crystal	space group	case	functional	remark	result
Al2Ag2Te3Se	C2	-	ML-r²SCAN and r²SCAN+rVV10	-	εs 9.2
Ti5CaO11	Pnma	-	ML-r2SCAN	-	predicted energy gap 3.16 eV
Al3Cu2Se (10-14) surface	R-3m	-	ML-r2SCAN	-	workfunction 4.37 eV
GaGeSbTeS glass (atomic ratio Ga:Ge:Sb:Te:S = 21:14:16:13:36)	-	-	an ML model of a learned potential	-	ρ_mass 4.43 g/cm³
HfAl2CaO6 (111) surface	Pmc21	-	ML-r2SCAN	-	surface energy γ 1.75 J/m²
Nb3Pt	Pm-3n	-	ML-r²SCAN, quasi-harmonic to first order	-	r2SCAN-calculated average linear thermal expansivity at T = 300 K 6.7 10⁻⁶/K
Hf	P6/mmm	dilute Ta dopant	ML-r2SCAN	-	solution enthalpy referenced to the pure solute element 0.69 eV
MnMg6S8	Fm-3m	Mg–Mn exchange defect, charge: 0	ML-r²SCAN+rVV10	-	E_f (close antisite pair) 1.03 eV
Y3SrFe2O8	R-3m	-	ML-r²SCAN+U	-	predicted energy gap 0.22 eV
β-In0.25Ga1.75O3/β-Al0.75Ga1.25O3 on β-In0.25Ga1.75O3(010)	-	-	an ML model of a dielectric-dependent hybrid+SOC	this method failed a lab check	ΔEc (β-Al0.75Ga1.25O3 relative to β-In0.25Ga1.75O3) 0.91 eV
interface between Sc(0001) and thortveitite-type Y2Si2O7(110)	-	-	ML-r²SCAN+rVV10 with HSE06 band edges	-	electron injection barrier 1.39 eV
Zn32Ta15NbO72	P3	-	ML-r2SCAN	-	hole effective mass mh* 5.7 mₑ